Properties predicted by machine learning for real and hypothetical materials (not first-principles results)

With ML-r2SCAN meta-GGA, we obtain for the (110) surface plane of Zn2HfPd [Fm-3m, #225] an electron work function of 4.35 eV.

With ML-r²SCAN+U and HSE06, we obtain for FeTeO3 [Pnma, #62] a static dielectric constant ε0 of 18.4.

Calculations on TbZn(110) (Pm-3m)/Ni2B(110) (I4/mcm) with ML-r²SCAN+rVV10 (remark: this method failed a lab check) yield a separation work of 3.94 J/m2.

Calculations on the (100) surface plane of SrAg2TiS4 [I222, #23] with ML-r²SCAN+rVV10 yield a valence band maximum below the vacuum level of 5.56 eV.